# Learned estimates of DFT results for possibly hypothetical materials (not simulated directly)

With ML-r2SCAN with HSE06's shift, we obtain for non-crystalline S<sub>62</sub>Zr<sub>38</sub> (remark: a learned potential made the glass; this method failed a lab check) an estimated Tauc gap of 2.73 eV.
Calculations on non-crystalline Al<sub>15</sub>As<sub>10</sub>Ge<sub>23</sub>S<sub>26</sub>Se<sub>26</sub> with an ML model of a learned potential yield a density of 3.73 g/cm³.